Q: What does ML-DFT (r2SCAN) give for ZnPdSc [Cmcm, orthorhombic]?
A: The states at the Fermi level is 0.504 per eV per atom.

Q: What does ML-DFT (r2SCAN) give for Fe4AuSnC2 [P-6m2]?
A: The states at the Fermi level is 0.383 per eV per atom.

Q: What does ML-DFT (r2SCAN) give for CrNa₅Se₅ [C2/m, monoclinic]?
A: The states at the Fermi level is 0.367 per eV per atom.

Task: estimate the ML-DFT (r2SCAN) result for Co₂USb [Cmcm, orthorhombic].
Answer: states at the Fermi level 0.72 per eV per atom

Q: What does ML-DFT (r2SCAN) give for Mo5As2P4 [R3m]?
A: The states at the Fermi level is 0.300 per eV per atom.

Q: What does ML-DFT (r2SCAN) give for Mo₇Sr₃Sb₄ [C2/m, monoclinic]?
A: The states at the Fermi level is 0.347 per eV per atom.

Task: estimate the ML-DFT (r2SCAN) result for Ag₂CeCa₂ [Pmmn, orthorhombic].
Answer: states at the Fermi level 0.83 per eV per atom

Task: estimate the ML-DFT (r2SCAN) result for Ca7Ge7SbAu5 [C2/m].
Answer: states at the Fermi level 0.277 per eV per atom

Q: What does ML-DFT (r2SCAN) give for Pd2Bi3V [C2/m]?
A: The states at the Fermi level is 0.484 per eV per atom.

Task: estimate the ML-DFT (r2SCAN) result for Pt₄Ho [Cmmm, orthorhombic].
Answer: states at the Fermi level 0.626 per eV per atom

Task: estimate the ML-DFT (r2SCAN) result for ordered Zr₀.₅Ti₀.₅ [P4/nmm, tetragonal].
Answer: states at the Fermi level 1.24 per eV per atom

Q: What does ML-DFT (r2SCAN) give for CaSiSc₂ [P4mm, tetragonal]?
A: The states at the Fermi level is 0.422 per eV per atom.